Surrogate-model predictions

* tetragonal Nb₅Ge₃(110)/orthorhombic BaI₂(101): ML-estimated r²SCAN+rVV10 (remark: this method failed a lab check: work of separation) work per unit area to separate the interface into two free surfaces 0.9 J/m²
* hexagonal Re(0001)/CsCl-type TlCl(100): ML-estimated r²SCAN+rVV10 (remark: this method failed a lab check: work of separation) work per unit area to separate the interface into two free surfaces 0.54 J/m²
* Sr(111) deposited on Si-terminated CoSi(111): ML-estimated r²SCAN+rVV10 (remark: this method has passed no lab check, and failed one on pairs that react) reversible work per unit area to separate the interface into two free surfaces 2.49 J/m²
* hexagonal NiAs(101̄0)/cubic YP(100): ML-estimated r²SCAN+rVV10 work per unit area to separate the interface into two free surfaces 0.94 J/m²
* perovskite Ti₃AlN(100)/WC-type MoP(101̄0): ML-estimated r²SCAN+rVV10 work per unit area to separate the interface into two free surfaces 3.21 J/m²
* I4/mcm Mo2B(001) on P63/mmc MoS2(0001): ML-estimated r²SCAN+rVV10 (remark: this method failed a lab check: work of separation) work per unit area to separate the interface into two free surfaces 1.88 J/m²
* P-3m1 Ta2C(01-11) on Fm-3m TbAs(100): ML-estimated r²SCAN+rVV10 work per unit area to separate the interface into two free surfaces 2.08 J/m²
* Fm-3m LaSe(100) on Cmcm V2B3(010): ML-estimated r²SCAN+rVV10 work per unit area to separate the interface into two free surfaces 2.04 J/m²
* face-centered cubic Ag(110)/hexagonal NdGa₂(101̄2): ML-estimated r²SCAN+rVV10 work per unit area to separate the interface into two free surfaces 2.07 J/m²
* L10 MnPt(110)/tetragonal PdSe(100): ML-estimated r²SCAN+rVV10 (remark: this method failed a lab check: work of separation) work per unit area to separate the interface into two free surfaces 2.29 J/m²
* α-Al(100)/fcc Rh(110): ML-estimated r²SCAN+rVV10 work per unit area to separate the interface into two free surfaces 4.95 J/m²
* bct Pa(110)/Mn5Si3-type Y₅Si₃(101̄0): ML-estimated r²SCAN+rVV10 work per unit area to separate the interface into two free surfaces 2.88 J/m²
* CsCl-type PrHg(100)/fcc Au(100): ML-estimated r²SCAN+rVV10 work per unit area to separate the interface into two free surfaces 2.97 J/m²
* tetragonal Ti₂N(110)/rhombohedral InSe(0001): ML-estimated r²SCAN+rVV10 (remark: this method failed a lab check: work of separation) work per unit area to separate the interface into two free surfaces 2.66 J/m²
* orthorhombic SrCaGe(001)/cubic ZrO₂(111): ML-estimated r²SCAN+rVV10 work per unit area to separate the interface into two free surfaces 0.82 J/m²
* body-centered tetragonal In(110)/tetragonal Nb₄N₅(100): ML-estimated r²SCAN+rVV10 work per unit area to separate the interface into two free surfaces 1.35 J/m²
* TiO₂(110) (P4₂/mnm)/cubic BaZrO₃(110): ML-estimated r²SCAN+rVV10 work per unit area to separate the interface into two free surfaces 1.05 J/m²
* Ca(111) deposited on IrSi(011): ML-estimated r²SCAN+rVV10 (remark: this method has passed no lab check, and failed one on pairs that react) reversible work per unit area to separate the interface into two free surfaces 2.72 J/m²
* Ni(111) on Re-ended ReB2(0001) (rhenium diboride structure): ML-estimated r²SCAN+rVV10 (remark: this method has passed no lab check, and failed one on pairs that react) reversible work per unit area to separate the interface into two free surfaces 5.16 J/m²
* hexagonal K₃Bi(0001)/orthorhombic InBr(010): ML-estimated r²SCAN+rVV10 work per unit area to separate the interface into two free surfaces 0.47 J/m²
* α-Ge₃N₄(101̄0)/orthorhombic BaZnF₄(010): ML-estimated r²SCAN+rVV10 work per unit area to separate the interface into two free surfaces 1.02 J/m²
* cubic SrTl(100)/cubic ScSb(100): ML-estimated r²SCAN+rVV10 work per unit area to separate the interface into two free surfaces 1.22 J/m²
* hexagonal LaCu₂(101̄0)/fcc Pt(111): ML-estimated r²SCAN+rVV10 work per unit area to separate the interface into two free surfaces 4.09 J/m²
* tetragonal Zr₉S₂(101)/orthorhombic Pd₂B(101): ML-estimated r²SCAN+rVV10 work per unit area to separate the interface into two free surfaces 3.72 J/m²
* tetragonal Ni₂B(211)/hexagonal NiSb(101̄0): ML-estimated r²SCAN+rVV10 work per unit area to separate the interface into two free surfaces 2.02 J/m²
* trigonal Cs₂PtC₂(101̄0)/cubic AlAs(110): ML-estimated r²SCAN+rVV10 work per unit area to separate the interface into two free surfaces 0.35 J/m²
* orthorhombic Ag₃Sn(001)/trirutile MgTa₂O₆(100): ML-estimated r²SCAN+rVV10 (remark: this method failed a lab check: work of separation) work per unit area to separate the interface into two free surfaces 0.47 J/m²
* cubic LaSb(100)/rhombohedral HgIn(112̄0): ML-estimated r²SCAN+rVV10 work per unit area to separate the interface into two free surfaces 0.91 J/m²
* L12 CuAu₃(111)/trigonal BaMg₂Sb₂(0001): ML-estimated r²SCAN+rVV10 (remark: this method failed a lab check: work of separation) work per unit area to separate the interface into two free surfaces 1.33 J/m²
* face-centered cubic Ag(100)/tetragonal Ir₃Si(001): ML-estimated r²SCAN+rVV10 work per unit area to separate the interface into two free surfaces 3.05 J/m²
* rhombohedral Ni₃Se₂(101̄1)/cubic NbO(110): ML-estimated r²SCAN+rVV10 work per unit area to separate the interface into two free surfaces 1.44 J/m²
* orthorhombic CrB(010)/B1 NaI(100): ML-estimated r²SCAN+rVV10 (remark: this method failed a lab check: work of separation) work per unit area to separate the interface into two free surfaces 0.66 J/m²